A fitted model's guesses.

monoclinic C10H8Cl4O6Pb in C2/c, no. 15, N_O
functional: ML-r2SCAN+rVV10 with HSE06 band edges
remark: further charges may be stable
ε(0/-) − Ev: 1.98 eV